Machine-learning estimates, not calculations

baddeleyite-type hafnium dioxide, tin–beryllium defect pair (Sn_Hf–Beᵢ)
functional: ML-predicted HSE
binding energy (positive if they attract) (Sn_Hf(-2) + Be_i(0) → Sn_Hf–Be_i(-2)): 0.55 eV

α-aluminium oxide, rhenium–vacancy defect pair (Re_Al–V_Al)
functional: ML-predicted HSE
binding energy (positive if they attract) (Re_Al(+3) + v_Al(0) → Re_Al–v_Al(+3)): 2.05 eV

m-zirconium oxide, lithium–zinc defect pair (Li_Zr–Zn_Zr)
functional: ML-HSE
binding energy (positive if they attract) (Li_Zr(-1) + Zn_Zr(0) → Li_Zr–Zn_Zr(-1)): 1.3 eV